Throughout this document, values are a machine-learned model's estimates of what the named functional would produce, not calculations or measurements. Some random noise has been added.

Our ML-predicted DFT-r2SCAN estimate of the work of separation for the Au(111)/RuO2(100) (rutile type) stack with a sheet density of 8.2e14 silicon atoms per cm² between the layers (remark: not checked against measurements) is 0.7 J/m2.
Using ML-predicted DFT-HSE06, we find that the complex binding energy (energy released on pairing) for neutral defects for interstitial Li next to Nb on the Ga site (Liᵢ–Nb_Ga) in monoclinic gallium oxide is 0.3 eV.
The interfacial segregation energy (energy at the preferred interface site, taking the semiconductor interior as zero) that ML-predicted DFT-r2SCAN assigns to one copper atom in an interstitial position at the NbAu2 (relaxed from COD 1510446)/Si(001) interface (remark: an idealized interface) is -1.52 eV.
System: the nearest-neighbour pair of a single Mo vacancy and substitutional phosphorus on the Mo site in 1L-MoTe2; functional: ML-predicted DFT-HSE06; pair dissociation energy (energy needed to split the neutral pair into isolated neutral defects): 1.0 eV.
With exchange and correlation described by ML-predicted DFT-HSE06, the interstitial trapping energy (energy before capture minus energy after, neutral charge states throughout) for the complex formed when tungsten at an interstitial site joins a single S3V defect in diamond-cubic Ge (Fd-3m) is about 2.3 eV.
Applied to Cd(0001) in contact with Al-terminated AlB2(0001) (aluminium diboride type) across an interface containing 3.7 atoms of nitrogen per square nanometre (remark: not checked against measurements), ML-predicted DFT-r2SCAN gives the impurity-modified work of separation as about 0.9 J/m2.
For the defect-pair binding energy (all species neutral, positive for attraction) of the nearest-neighbour configuration of the Bi_Se substitutional defect and an adsorbed tantalum atom in 1L-MoSe2, ML-predicted DFT-HSE06 yields about 0.0 eV.
This section concerns the nearest-neighbour configuration of antimony occupying one Mo site and substitutional niobium on the Te site in 1L-MoTe2, whose binding energy (energy released when two neutral defects form a neutral pair) in ML-predicted DFT-HSE06 is 1.6 eV.
The table lists the ML-predicted DFT-r2SCAN interface segregation energy for a substitutional gallium atom placed at the CaGe-on-Si(001) interface (remark: an idealized interface) as -0.4 eV.
We consider the In(101)/WSi2(001) (molybdenum disilicide type) boundary decorated with a sheet density of 1.3e15 hydrogen atoms per cm² (remark: this method has passed no lab check, and failed one on pairs that react), for which the ML-predicted r2SCAN+rVV10 impurity-modified work of separation is 0.77 J/m2.
